Surrogate-model predictions

Cmcm ZrSi(010) on P4/mmm SrNb4O6(001)
functional: surrogate r2SCAN+rVV10
work of separation: 1.16 J/m²

film of TiC(100) on KH(100)
functional: surrogate r2SCAN+rVV10
remark: this method failed a lab check: work of separation
work of separation: 0.42 J/m²

film of Th(111) on TiAl(110)
functional: surrogate r2SCAN+rVV10
work of separation: 2.55 J/m²

film of NiSi$_2$(110) on TiIr$_3$(110)
functional: surrogate r2SCAN+rVV10
work of separation: 4.85 J/m²